At the ML-r2SCAN meta-GGA level, amorphous Se82La18 oxide (remark: a learned potential made the glass) shows a formation energy E$_{f}$ of -1.82 eV atom⁻¹.
According to ML-r²SCAN+rVV10 with HSE06 band edges, Re(0001) on La2SiO5(100) (X1 oxyorthosilicate structure) has an electron injection barrier of 2.53 eV.